Surrogate-model predictions

crystal; theory; remark; work of separation [J/m²]
Rb2Se(110) (Fm-3m) on a NaInSe2(10-14) (R-3m) substrate; surrogate r2SCAN+rVV10; -; 0.42
Ag(001) on NiGe(011) (MnP structure); surrogate r2SCAN+rVV10; this method has passed no lab check, and failed one on pairs that react; 1.96
V3Sb(110) (Pm-3n) on a BiPO4(10-10) (P3_121) substrate; surrogate r2SCAN+rVV10; this method failed a lab check: work of separation; 2.57
Cu(111) (Fm-3m) on a RbBr(110) (Fm-3m) substrate; surrogate r2SCAN+rVV10; this method failed a lab check: work of separation; 0.4
Al(111) on SiC(10−10) (4H structure); surrogate r2SCAN+rVV10; this method failed its lab check; 2.6
Cu(111) (Fm-3m) on a NbSb2(20-1) (C2/m) substrate; surrogate r2SCAN+rVV10; -; 2.22
Pd(001) coating on Mo2C(110) (ζ-Fe2N type); surrogate r2SCAN+rVV10; this method has passed no lab check, and failed one on pairs that react; 4.21
ZnO(10-10) (P6_3mc) on an AlN(0001)B (P6_3mc) substrate; surrogate r2SCAN+rVV10; -; 3.27
LaGa2(10-11) (P6/mmm) on a Sr2Ru3O10(100) (C2/m) substrate; surrogate r2SCAN+rVV10; -; 2.72
CaCd2Sb2(01-11) (P-3m1) on a Mg3Sb2(10-11) (P-3m1) substrate; surrogate r2SCAN+rVV10; -; 0.58
Os(10-10) (P6_3/mmc) on a NbRu(101) (P4/mmm) substrate; surrogate r2SCAN+rVV10; -; 5.87
Co2MnGa(110) (Fm-3m) on a KMgF3(110) (Pm-3m) substrate; surrogate r2SCAN+rVV10; this method failed a lab check: work of separation; 0.81
Pnma SrNbO3(010) on R-3m CuAlO2(01-12); surrogate r2SCAN+rVV10; this method failed a lab check: work of separation; 1.62
Hf2Si(001) (I4/mcm) on an InGaSb2(100) (P-4m2) [zincblende (110)] substrate; surrogate r2SCAN+rVV10; this method failed a lab check: work of separation; 2.54
MgAg(110) (Pm-3m) on a Pd7Se4(110) (P2_12_12) substrate; surrogate r2SCAN+rVV10; -; 2.33
BaH2(001) (Pnma) on a LaOCl(001) (P4/nmm) substrate; surrogate r2SCAN+rVV10; -; 0.27
BN(110) (F-43m) on a MgI2(0001) (P-3m1) substrate; surrogate r2SCAN+rVV10; -; 0.29
PtTe2(0001) (P-3m1) on a Ti3InN(100) (Pm-3m) substrate; surrogate r2SCAN+rVV10; -; 1.75
Pt(110) (Fm-3m) on a La2TiO5(100) (Pnma) substrate; surrogate r2SCAN+rVV10; this method failed a lab check: work of separation; 1.93
CoPt(001) (P4/mmm) on a TiGe2(010) (Fddd) substrate; surrogate r2SCAN+rVV10; -; 3.83
Cu3Sn(001) (Pmmn) on a CaSe(100) (Fm-3m) substrate; surrogate r2SCAN+rVV10; this method failed a lab check: work of separation; 0.64
TaAs(001) (I4_1md) on a B(01-12) (R-3m) substrate; surrogate r2SCAN+rVV10; this method failed a lab check: work of separation; 4.38
LaZn5(0001) (P6/mmm) on a HgCdTe2(001) (P-4m2) [zincblende (100)] substrate; surrogate r2SCAN+rVV10; this method failed a lab check: work of separation; 1.12
In(101) coating on NbO(110) (niobium monoxide type); surrogate r2SCAN+rVV10; this method has passed no lab check, and failed one on pairs that react; 2.15
ZrTe2(0001) (P-3m1) on a Cs2Se3(110) (Cmc2_1) substrate; surrogate r2SCAN+rVV10; this method failed a lab check: work of separation; 0.28
Bi(0001) coating on Ta3N5(110) (pseudobrookite type); surrogate r2SCAN+rVV10; this method failed its lab check; 0.57
PtSe2(0001) (P-3m1) on a ZrRh3(111) (Pm-3m) substrate; surrogate r2SCAN+rVV10; -; 2.1
Ca2Sn(100) (Pnma) on a ThSiO4(110) (I4_1/amd) substrate; surrogate r2SCAN+rVV10; -; 1
I4mm BaSrTi2O6(110) [perovskite (100)] on F-43m SiGe(110); surrogate r2SCAN+rVV10; -; 1.39
ZrAl3(001) (I4/mmm) on a MoP(0001) (P-6m2) substrate; surrogate r2SCAN+rVV10; -; 4.89
Co(100) (Fm-3m) on a LaRu2(100) (Fd-3m) substrate; surrogate r2SCAN+rVV10; -; 3.56
R-3m CuGaO2(11-20) on I4/mmm Bi2O2Te(101); surrogate r2SCAN+rVV10; -; 0.83